Values estimated by a neural network for known or invented materials (not first-principles results).

Ba8Np4Sc3CoO24 (space group Fm-3m)
functional: ML-HSE06
predicted band-gap energy: 2.86 eV

Cs3RbLu6Tl2S12 (space group No. 9)
functional: ML-HSE06
predicted band-gap energy: 2.81 eV

Cu2ZnSnO4 (space group No. 15)
functional: ML-HSE06
predicted band-gap energy: 1.71 eV

Cd2Ge2SbP3 (space group No. 5)
functional: ML-HSE06
predicted band-gap energy: 1.07 eV

MnIn2Ni8Te7 (space group No. 82)
functional: ML-HSE06
predicted band-gap energy: 0.00 eV

Li6Pb6Ti4Si2O21 (space group No. 162)
functional: ML-DD-r2SCANH with spin-orbit coupling
predicted band-gap energy: 4.21 eV

Zn4AgBi3O12 (space group No. 166)
functional: ML-HSE06
predicted band-gap energy: 0.15 eV

Li2Ag4Te3 (space group P21/c)
functional: ML-G0W0 with spin-orbit coupling
predicted band-gap energy: 0.91 eV

C12H8F3N3O (space group P-1)
functional: ML-HSE06
predicted band-gap energy: 3.75 eV

Rb2TcI6 (space group Fm-3m)
functional: ML-HSE06
predicted band-gap energy: 1.66 eV

K2Ca2USe6 (space group No. 12)
functional: ML-HSE06
predicted band-gap energy: 1.95 eV

Na3MgAlSi2O8 (space group No. 18)
functional: ML-DD-r2SCANH
predicted band-gap energy: 8.56 eV